{"formula": "RbDySrTe3", "sg": "Cmcm", "case": "at 300 K", "xc": "ML-r²SCAN+rVV10", "frequency below which heat is carried (50%) [cm-1]": 35.3}
{"formula": "CuW₃O₈", "sg": "R3̄m", "case": "temp. 300 K", "xc": "ML-r²SCAN+U", "frequency below which heat is carried (50%) [cm-1]": 58.3}
{"formula": "Sr₂YCoO₅", "sg": "Pnma", "case": "temp. 300 K", "xc": "ML-r²SCAN+U", "frequency below which heat is carried (50%) [cm-1]": 56.6}
{"formula": "Al₂SbP", "sg": "I4̄2d", "case": "temp. 300 K", "xc": "ML-r²SCAN+rVV10", "frequency below which heat is carried (50%) [cm-1]": 46.6}
{"formula": "CeTaO₄", "sg": "C2/c", "case": "temp. 300 K", "xc": "ML-r²SCAN+U", "frequency below which heat is carried (50%) [cm-1]": 62.1}
{"formula": "Li2MnSnSe4", "sg": "Pc", "case": "at 300 K", "xc": "ML-r2SCAN", "frequency below which heat is carried (50%) [cm-1]": 29.6}
{"formula": "KNpVPO₈", "sg": "P1̄", "case": "temp. 300 K", "xc": "ML-r²SCAN+rVV10", "frequency below which heat is carried (50%) [cm-1]": 47.6}
{"formula": "LuScS₃", "sg": "P1", "case": "temp. 300 K", "xc": "ML-r2SCAN", "frequency below which heat is carried (50%) [cm-1]": 38.2}
{"formula": "La₂Sc₄Si₃O₁₅", "sg": "P1̄", "case": "temp. 300 K", "xc": "ML-r2SCAN", "frequency below which heat is carried (50%) [cm-1]": 60.4}
{"formula": "LiAl₂Si₂AgO₈", "sg": "P1̄", "case": "temp. 300 K", "xc": "ML-r2SCAN", "frequency below which heat is carried (50%) [cm-1]": 72.0}
{"formula": "Sr₂KF₈", "sg": "Immm", "case": "temp. 300 K", "xc": "ML-r2SCAN", "frequency below which heat is carried (50%) [cm-1]": 65.6}
{"formula": "CoAlB2O6", "sg": "C2/c", "case": "at 300 K", "xc": "ML-r²SCAN+U", "frequency below which heat is carried (50%) [cm-1]": 143}
{"formula": "Ba₂₄Sr₇SnO₃₂", "sg": "R3m", "case": "temp. 300 K", "xc": "ML-r2SCAN", "frequency below which heat is carried (50%) [cm-1]": 35.0}
{"formula": "Sr₁₆Lu₈TiRu₇O₄₈", "sg": "P2₁/c", "case": "temp. 300 K", "xc": "ML-r2SCAN", "frequency below which heat is carried (50%) [cm-1]": 53.0}
{"formula": "BaRuO₄", "sg": "P2/c", "case": "temp. 300 K", "xc": "ML-r2SCAN", "frequency below which heat is carried (50%) [cm-1]": 45.0}
{"formula": "GdScInClO₄", "sg": "I4̄", "case": "temp. 300 K", "xc": "ML-r²SCAN+rVV10", "frequency below which heat is carried (50%) [cm-1]": 50.0}
{"formula": "Sr₄PbPt₄O₁₁", "sg": "P1̄", "case": "temp. 300 K", "xc": "ML-r2SCAN", "frequency below which heat is carried (50%) [cm-1]": 43.4}
{"formula": "Ca₂SbN₃", "sg": "Cmce", "case": "temp. 300 K", "xc": "ML-r2SCAN", "frequency below which heat is carried (50%) [cm-1]": 62.0}
{"formula": "YbBrF", "sg": "P4/nmm", "case": "at 300 K", "xc": "ML-r2SCAN", "frequency below which heat is carried (50%) [cm-1]": 51.0}
{"formula": "CaSeO₄", "sg": "P2₁/c", "case": "temp. 300 K", "xc": "ML-r2SCAN", "frequency below which heat is carried (50%) [cm-1]": 60.2}
{"formula": "CaPbBi₂O₆", "sg": "R3", "case": "temp. 300 K", "xc": "ML-r2SCAN", "frequency below which heat is carried (50%) [cm-1]": 36.0}
{"formula": "KCaIrH₆", "sg": "F4̄3m", "case": "temp. 300 K", "xc": "ML-r2SCAN", "frequency below which heat is carried (50%) [cm-1]": 63.8}
{"formula": "Ca₂InSbSe₅", "sg": "P2₁/c", "case": "temp. 300 K", "xc": "ML-r²SCAN+rVV10", "frequency below which heat is carried (50%) [cm-1]": 33.9}
{"formula": "TaON", "sg": "P2₁/c", "case": "temp. 300 K", "xc": "ML-r2SCAN", "frequency below which heat is carried (50%) [cm-1]": 85.0}